Calculated results with some random noise added

baddeleyite-type HfO2, Nb-F pair (Nb_Hf–F_i)
functional: approximate DFT-HSE06
remark: Nb_Hf–F_i can rearrange into a lower defect
(+1/0) defect level above the top of the valence band: 0.99 eV

theta-Al2O3 (C2/m), F-Mg pair (F_O–Mg_Al)
functional: approximate DFT-HSE06
pairing energy (neutral defects, > 0 is attractive): 6.62 eV